Within ML-r²SCAN+rVV10, C8H12Br2N6O4 (C2) is found to have a distance to the next valence band of 0.055 eV. Within ML-r²SCAN+rVV10, Sr2TeS (R-3m) is found to have a distance to the next valence band of 0.003 eV. SrZn(BO3)F (P2/m) was studied in ML-r²SCAN, where its distance to the next valence band equals 0.089 eV. AlTaGeO6 (P-31c) was studied in ML-r²SCAN, where its distance to the next valence band equals 0.015 eV. Within ML-r²SCAN, Cd4BeSe5 (I-4) is found to have a distance to the next valence band of 0.002 eV. NdAg7Po3I12Cl4 (I4/m) was studied in ML-r²SCAN+rVV10, where its distance to the next valence band equals 0.039 eV. Within ML-r²SCAN, La4Mg2Ti8PoO26 (I-4m2) is found to have a distance to the next valence band of 0.063 eV. Within ML-r²SCAN+rVV10, RbTeAs (P6_3mc) is found to have a distance to the next valence band of 0.143 eV. Li6SiSn2Se8 (C2/c) was studied in ML-r²SCAN+rVV10, where its distance to the next valence band equals 0.019 eV. Within ML-r²SCAN, LiSi2P3 (P3_1) is found to have a distance to the next valence band of 0.034 eV. Within ML-r²SCAN, CsNa2Cd2F7 (P2_1/m) is found to have a distance to the next valence band of 0.002 eV. Within ML-r²SCAN, Pb2(OH)2FCl (P3m1) is found to have a distance to the next valence band of 0.107 eV. Tl3Ba2PaTe6 (C2/m) was studied in ML-r²SCAN+rVV10, where its distance to the next valence band equals 0.435 eV. Ra2TiCeO6 (R-3) was studied in ML-r²SCAN, where its distance to the next valence band equals 0.002 eV. Rb2KHoF6 (Fm-3m) was studied in ML-r²SCAN, where its distance to the next valence band equals 0.000 eV. Within ML-r²SCAN, Sm4Hf2O7S3 (I4_1/amd) is found to have a distance to the next valence band of 0.000 eV. Within ML-r²SCAN+rVV10, C6F7BrClN (P-1) is found to have a distance to the next valence band of 0.089 eV. Ba3Sn2TiO9 (P2) was studied in ML-r²SCAN, where its distance to the next valence band equals 0.003 eV. N13H14O5 (P21) was studied in ML-r²SCAN+rVV10, where its distance to the next valence band equals 0.003 eV. C4H10DyN3O12 (P-1) was studied in ML-r²SCAN+rVV10, where its distance to the next valence band equals 0.013 eV. Within ML-r²SCAN, BaAg2GeF8 (P2/m) is found to have a distance to the next valence band of 0.233 eV. Within ML-r²SCAN, CuBe2AlS4 (Pmn21) is found to have a distance to the next valence band of 0.003 eV. Within ML-r²SCAN+rVV10, Nb2In7PbAu21O48 (C2/m) is found to have a distance to the next valence band of 0.288 eV. RbPtBr6 (P-1) was studied in ML-r²SCAN+rVV10, where its distance to the next valence band equals 0.096 eV.